{"formula": "Mo3N2 (10-17) surface", "sg": "#166", "xc": "an ML model of the study of adsorption in HSE06+D4 (starting from r²SCAN's structures)", "adsorption energy of H by HSE06+D4 [eV]": -1.15}
{"formula": "RhAsSe", "sg": "P213", "case": "(201) surface", "xc": "ML-RPBE", "adsorption energy of C by RPBE [eV]": 3.33}
{"formula": "NiPd2Sn8 (0 1 0) surface", "sg": "#2", "xc": "ML-r2SCAN", "adsorption energy of H2O by r2SCAN [eV]": -0.31}
{"formula": "Th4N", "sg": "P21/c", "case": "(001) surface", "xc": "ML-RPBE", "adsorption energy of H by RPBE [eV]": -0.71}
{"formula": "YPd6Pt", "sg": "P4/mmm", "case": "(201) surface", "xc": "ML-RPBE", "adsorption energy of N by RPBE [eV]": 0.33}
{"formula": "SrAl2O4 (strontium aluminate)", "sg": "#97", "case": "(2 1 1) surface plane", "xc": "an ML model of the study of adsorption in HSE06+D4 (starting from r²SCAN's structures)", "adsorption energy of H by HSE06+D4 [eV]": 0.03}
{"formula": "Sm2Cu12Sn5 (11-20) surface", "sg": "#166", "xc": "ML-RPBE", "adsorption energy of H by RPBE [eV]": -0.50}
{"formula": "WPd2Y3", "sg": "P21/m", "case": "(10-1) surface", "xc": "ML-r2SCAN", "adsorption energy of O by r2SCAN [eV]": -3.03}
{"formula": "Zr3Sc15WN19", "sg": "Cmmm", "case": "(131) surface", "xc": "ML-RPBE", "adsorption energy of N by RPBE [eV]": -0.33}
{"formula": "HfTi2Ru", "sg": "Cmmm", "case": "(130) surface", "xc": "ML-BEEF-vdW, on RPBE's structures", "adsorption energy of Cl by BEEF-vdW [eV]": -2.66}
{"formula": "YIr3C2 (20-21) surface", "sg": "#191", "xc": "an ML model of the study of adsorption in HSE06 (starting from r²SCAN's structures)", "adsorption energy of S by HSE06 [eV]": -2.42}
{"formula": "TaTi4Nb7Au4N4", "sg": "P4/mmm", "case": "(104) surface", "xc": "an ML model of the study of adsorption in HSE06+D4 (starting from r²SCAN's structures)", "adsorption energy of H2O by HSE06+D4 [eV]": -1.21}